Estimates for ideal, clean interfaces

[ML-r²SCAN+rVV10] interface between Ir(001) and Ti2N(111) (anti-rutile type) (remark: this method has passed no lab check, and failed one on pairs that react): ideal work of separation = 4.72 J/m2
[ML-r²SCAN+rVV10] B2 YAg(100)/hexagonal AlN(10-10) (remark: this method failed a lab check: work of separation): ideal work of separation = 2.24 J/m2
[ML-r²SCAN+rVV10] trirutile MgSb2O6(001)/orthorhombic Na2PtO2(001): ideal work of separation = 1.57 J/m2
[ML-r²SCAN+rVV10] Cu(001) on Si-ended V3Si(111) (A15 structure) (remark: this method has passed no lab check, and failed one on pairs that react): ideal work of separation = 3.33 J/m2